Machine-learning estimates, not calculations

Within ML-estimated r2SCAN+rVV10, the Co(0001)/Pb-ended PbTiO₃(100) interface (remark: this method failed a lab check: a work of adhesion's change between two substrates) is found to have an ideal work of separation (W_sep) of 0.98 J/m². Within ML-estimated r2SCAN+rVV10, NbAs(001) [I4₁md] with a TaAs(103) [I4₁md] overlayer is found to have a separation work of 3.57 J/m². Within ML-estimated r2SCAN+rVV10, SrO(100) [Fm3̄m] with a NdGa₂(0001) [P6/mmm] overlayer (remark: this method failed a lab check: work of separation) is found to have a separation work of 1.07 J/m². Within ML-estimated r2SCAN+rVV10, V₅Si₃(100) [I4/mcm] with an ErAs(100) [Fm3̄m] overlayer is found to have a separation work of 2.48 J/m². Within ML-estimated r2SCAN+rVV10, SiO₂(011̄1) [P3₂21] with a RuGe(110) [P2₁3] overlayer is found to have a separation work of 1.23 J/m². Within ML-estimated r2SCAN+rVV10, AlP(100) [F4̄3m] with a Co₃O₄(100) [Fd3̄m] overlayer is found to have a separation work of 3.58 J/m². Within ML-estimated r2SCAN+rVV10, HoAs(100) [Fm3̄m] with a MoP(101̄0) [P6̄m2] overlayer is found to have a separation work of 1.35 J/m². CuScO₂(112̄2) [P6₃/mmc] with a CoAl₂O₄(100) [Fd3̄m] overlayer was studied in ML-estimated r2SCAN+rVV10, where its separation work equals 2.77 J/m². Within ML-estimated r2SCAN+rVV10, AlN(101̄0) [P6₃mc] with a LaYO₃(110) [Pnma] overlayer is found to have a separation work of 1.97 J/m². GaN(110) [F4̄3m] with a Co₂MnSi(110) [Fm3̄m] overlayer was studied in ML-estimated r2SCAN+rVV10 (remark: this method failed a lab check: work of separation), where its separation work equals 2.05 J/m². ZrAl₃(101) [I4/mmm] with an YSi₂(101̄0) [P6/mmm] overlayer was studied in ML-estimated r2SCAN+rVV10, where its separation work equals 2.44 J/m². Within ML-estimated r2SCAN+rVV10, TiAl₃(101) [I4/mmm] with a TbMg(100) [Pm3̄m] overlayer is found to have a separation work of 2.73 J/m².